Surrogate-model predictions

beryllium(0001) (P6₃/mmc)/Sr₂Nb₅O₉(001) (P4/mmm) interface / ML-predicted r²SCAN+rVV10 / W_sep 1.44 J m-2
I4/mcm Ta5Si3(110) on I4/mcm Nb5Ge3(110) / ML-predicted r²SCAN+rVV10 / W_sep 5.89 J m-2
Pm-3m TmTl(110) on F-43m YNiSb(110) / ML-predicted r²SCAN+rVV10 (remark: this method failed a lab check: work of separation) / W_sep 2.03 J m-2
CoPt(100) (P4/mmm)/sodium chloride (100) (Fm-3m) interface / ML-predicted r²SCAN+rVV10 (remark: this method failed a lab check: work of separation) / W_sep 0.64 J m-2
Bi₄Te₃(10-14) (R-3m)/potassium sulfide (111) (Fm-3m) interface / ML-predicted r²SCAN+rVV10 / W_sep 0.33 J m-2
TiRe(111) (Pm-3m)/RbAgO(110) (I4/mmm) interface / ML-predicted r²SCAN+rVV10 (remark: this method failed a lab check: work of separation) / W_sep 1.86 J m-2
zinc(0001) (P6₃/mmc)/thallium(10-10) (P6₃/mmc) interface / ML-predicted r²SCAN+rVV10 / W_sep 0.88 J m-2
Pm-3m SrMg(100) on P6/mmm YGa2(10-11) / ML-predicted r²SCAN+rVV10 / W_sep 1.7 J m-2
C2/c Cu6Sn5(110) on F-43m CuBr(100) / ML-predicted r²SCAN+rVV10 (remark: this method failed a lab check: work of separation) / W_sep 0.9 J m-2
titanium hydride (101) (I4/mmm)/SrPd₅(11-21) (P6/mmm) interface / ML-predicted r²SCAN+rVV10 / W_sep 2.57 J m-2
protactinium nitride (111) (Fm-3m)/Ti₂GaN(0001) (P6₃/mmc) interface / ML-predicted r²SCAN+rVV10 / W_sep 3.66 J m-2
germanium(110) (Fd-3m)/SiC₂N₄(110) (Pn-3m) interface / ML-predicted r²SCAN+rVV10 / W_sep 0.87 J m-2
calcium fluoride (111) (Fm-3m)/cesium hydride (100) (Fm-3m) interface / ML-predicted r²SCAN+rVV10 / W_sep 0.26 J m-2
zirconium monotelluride (11-20) (P-6m2)/indium borate (10-14) (R-3c) interface / ML-predicted r²SCAN+rVV10 (remark: this method failed a lab check: work of separation) / W_sep 1.49 J m-2
calcium cyanamide (11-20) (R-3m)/CsAgO(110) (I4/m) interface / ML-predicted r²SCAN+rVV10 / W_sep 0.75 J m-2
magnesium stannide (111) (Fm-3m)/cadmium sulfide (110) (F-43m) interface / ML-predicted r²SCAN+rVV10 / W_sep 0.84 J m-2
platinum(111) (Fm-3m)/potassium antimonide (0001) (P6₃/mmc) interface / ML-predicted r²SCAN+rVV10 (remark: this method failed a lab check: work of separation) / W_sep 1.26 J m-2
ruthenium(0001) (P6₃/mmc)/tetrairon nitride (110) (Pm-3m) interface / ML-predicted r²SCAN+rVV10 / W_sep 4.75 J m-2
trimolybdenum silicide (100) (Pm-3n)/titanium aluminum carbide 312 (0001) (P6₃/mmc) interface / ML-predicted r²SCAN+rVV10 / W_sep 4.32 J m-2
PtCoO₂(0001) (R-3m)/Ta₃S₂(010) (Aem2) interface / ML-predicted r²SCAN+rVV10 / W_sep 2.41 J m-2
LiPb(10-11) (R-3m)/ditantalum boride (001) (I4/mcm) interface / ML-predicted r²SCAN+rVV10 / W_sep 2.35 J m-2
strontium(111) bonded to carbon(001) (diamond structure) / ML-predicted r²SCAN+rVV10 (remark: this method failed its lab check) / W_sep 1.99 J m-2
rubidium oxide (111) (Fm-3m)/magnesium iodide (0001) (P-3m1) interface / ML-predicted r²SCAN+rVV10 / W_sep 0.22 J m-2
LaRh₂(110) (Fd-3m)/YIr₂(110) (Fd-3m) interface / ML-predicted r²SCAN+rVV10 / W_sep 4.61 J m-2